Machine-learning estimates, not calculations

Fm-3m LaH2(111) on I41/a HfGeO4(001) | surrogate r2SCAN+rVV10 (remark: this method failed a lab check: work of separation) | W_sep 1.81 J/m^2
P21212 Pd7Se4(010) on Pm-3m YAg(100) | surrogate r2SCAN+rVV10 | W_sep 3.81 J/m^2
orthorhombic Sc2Se3(001) grown on antiperovskite Sr3BiN(110) | surrogate r2SCAN+rVV10 | W_sep 1.64 J/m^2
cubic GaP(111)A grown on 4H-CdBr2(0001) [4H polytype] | surrogate r2SCAN+rVV10 | W_sep 0.31 J/m^2
tetragonal Pd4S(110) grown on orthorhombic Ta3S2(010) | surrogate r2SCAN+rVV10 | W_sep 1.68 J/m^2
β′-TaRu(110) grown on chalcopyrite MgGeP2(110) | surrogate r2SCAN+rVV10 (remark: this method failed a lab check: work of separation) | W_sep 3.05 J/m^2
I4/mmm SrGa4(112) on Fm-3m ScSe(100) | surrogate r2SCAN+rVV10 | W_sep 0.92 J/m^2
stannite Cu2CdSnTe4(101) grown on cubic ScNiBi(110) | surrogate r2SCAN+rVV10 | W_sep 1.46 J/m^2